Estimated by a model fitted to DFT

crystal, symmetry, case, functional, result
4H-SiC, P6_3mc, magnesium–silicon complex (Mg_Si–Si_C), estimated hybrid DFT (HSE06), "E_b (neutral defects, positive means attraction) 1.42 eV"
baddeleyite-type HfO2, -, indium–nickel complex (In_Hf–Ni_i), estimated hybrid DFT (HSE06), "E_b (In_Hf⁻ + Ni_i⁰ ⇌ (In_Hf-Ni_i)⁻, positive means attraction) 0.35 eV"